ML estimates for possibly hypothetical materials (not first-principles results):

Calculations on the (102) surface of CaMgIn2 (P4/mmm) with ML-r2SCAN+rVV10 yield a WF of 3.56 eV. Calculations on glassy Ge0.24As0.21Te0.12Se0.43 with ML-HSE06 (remark: a learned potential made the glass) yield a predicted electronic band gap ignoring tail states of 1.84 eV.